Surrogate-model predictions

Task: estimate the estimated r2SCAN+rVV10 result for V$_{3}$Si(111) with an AuSn(0001) overlayer.
Answer: work of separation 3.31 J/m²

Q: What does estimated r2SCAN+rVV10 give for the calcium hexaboride-type LaB$_{6}$(111)–Ti(0001) interface (remark: this method has passed no lab check, and failed one on pairs that react)?
A: The work of separation is 3.51 J/m².

Q: What does estimated r2SCAN+rVV10 give for β-W(111) with a ScB$_{2}$(0001) overlayer?
A: The work of separation is 6.34 J/m².

Q: What does estimated r2SCAN+rVV10 give for RbO(011) with a Nb$_{5}$Te$_{4}$(110) overlayer (remark: this method failed a lab check: work of separation)?
A: The work of separation is 0.27 J/m².

Task: estimate the estimated r2SCAN+rVV10 result for SrCl$_{2}$(110) with an IrAs$_{3}$(110) overlayer.
Answer: work of separation 0.62 J/m²

Q: What does estimated r2SCAN+rVV10 give for Pt(001) on B-ended MoB2(0001) (rhombohedral MoB2 structure) (remark: this method has passed no lab check, and failed one on pairs that react)?
A: The work of separation is 4.61 J/m².

Task: estimate the estimated r2SCAN+rVV10 result for Pm-3m CuAu3(100) on P6/mmm SrPd5(0001).
Answer: work of separation 3.34 J/m²

Q: What does estimated r2SCAN+rVV10 give for V$_{3}$Sb(111) with a Ta(110) overlayer?
A: The work of separation is 4.24 J/m².

Q: What does estimated r2SCAN+rVV10 give for SrZrN$_{2}$(10$\bar{1}$4) with a Mo(100) overlayer (remark: this method failed a lab check: work of separation)?
A: The work of separation is 2.14 J/m².

Q: What does estimated r2SCAN+rVV10 give for I4/mmm Sr2ZnN2(001) on R-3m NaInS2(10-14)?
A: The work of separation is 1.05 J/m².

Task: estimate the estimated r2SCAN+rVV10 result for KPrO$_{2}$(0001) with a WSe$_{2}$(0001) overlayer.
Answer: work of separation 0.27 J/m²

Task: estimate the estimated r2SCAN+rVV10 result for R-3c Zr3O(0001) on P4/nmm LaOBr(001) (remark: this method failed a lab check: work of separation).
Answer: work of separation 0.68 J/m²

Task: estimate the estimated r2SCAN+rVV10 result for CaCd$_{2}$Sb$_{2}$(10$\bar{1}$1) with a CoSn$_{2}$(110) overlayer (remark: this method failed a lab check: work of separation).
Answer: work of separation 0.94 J/m²

Q: What does estimated r2SCAN+rVV10 give for Zr$_{3}$Te(101) with a MoP(0001) overlayer?
A: The work of separation is 3.6 J/m².

Task: estimate the estimated r2SCAN+rVV10 result for Fm-3m SrF2(110) on Cmc21 BaZnF4(010).
Answer: work of separation 1.13 J/m²

Task: estimate the estimated r2SCAN+rVV10 result for Ni$_{3}$Ge(111) with an Ir$_{2}$P(111) overlayer.
Answer: work of separation 3.52 J/m²